ML estimates for known or invented materials

When amorphous As47Sb20S33 is calculated with ML-r2SCAN (remark: a learned potential made the glass), the ε(0) is 17.5.